compound & symmetry & system & theory & remark & result \\
\hline
Bi(0001) on PtCoO2(11−20) (delafossite structure) & - & - & ML-r²SCAN+rVV10 & this method failed a lab check & separation work 1.10 J m-2 \\
TiMn$_{3}$Nb$_{6}$ (31$\bar{1}$) & P2$_{1}$/m, no. 11 & - & ML-BEEF-vdW, on RPBE's structures & - & adsorption energy ΔE$_{ads}$ of OOH calculated with the BEEF-vdW functional 1.68 eV \\
Ruddlesden–Popper Ba$_{3}$Zr$_{2}$O$_{7}$ & - & C dopant on an O site & ML-r²SCAN with HSE06 band edges & further charges may be stable & charge-state transition level (+/0) referenced to the VBM 2.72 eV \\
InGaN$_{2}$(100) [wurtzite (11-20)]/cubic C(111) interface & - & - & ML-r²SCAN+rVV10 with HSE06 band edges & - & valence band offset of InGaN$_{2}$ with respect to C -0.25 eV \\
CoOI bilayer & - & - & ML-r²SCAN+rVV10 & this method failed a lab check & work of adhesion (W$_{ad}$) 0.282 J m-2 \\
Dy2CuSi2 & C2/m & (001) surface & ML-r2SCAN meta-GGA & - & WF 3.37 eV \\
Ge$_{4}$As$_{2}$Te$_{7}$(0001) on top of AlInAs$_{2}$(100) [zincblende (110)] & - & - & ML-r²SCAN+rVV10 & this method failed a lab check & ideal work of separation (W$_{sep}$) 0.31 J m-2 \\
RaVSi$_{2}$O$_{7}$ & I4/mmm, no. 139 & - & ML-r²SCAN+U & - & shear modulus G 48.2 GPa \\
ReP$_{4}$ & Pbca, no. 61 & - & ML-r2SCAN meta-GGA & - & m$_{e}$* 0.97 m_e \\
Tl2KBi2Ta3O12 & P21/m & - & ML-r²SCAN+rVV10 & - & shear modulus G 43.9 GPa \\
CaH$_{2}$(001) on top of GaSb(110) & - & - & ML-r²SCAN+rVV10 & this method failed a lab check & ideal work of separation (W$_{sep}$) 0.76 J m-2 \\
C13H11ClO3S & P-1 & - & ML-HSE06 hybrid DFT & - & estimated band-gap energy 4.16 eV \\
Pd3P on Ge(111) & - & - & ML-r²SCAN with HSE06 band edges & this method failed a lab check & E$_{c}$ − E$_{F}$ at the interface 0.63 eV \\
PtGe/O-terminated diamond(100) & - & - & ML-r²SCAN with HSE06 band edges & this method failed a lab check & E$_{c}$ − E$_{F}$ at the interface 3.10 eV \\
KAsS$_{3}$ & C2/m, no. 12 & - & ML-HSE06 hybrid DFT & - & estimated band-gap energy 2.40 eV \\
Pd$_{16}$S$_{7}$(110) on top of WSe$_{2}$(0001) & - & - & ML-r²SCAN+rVV10 & this method failed a lab check & ideal work of separation (W$_{sep}$) 0.89 J m-2 \\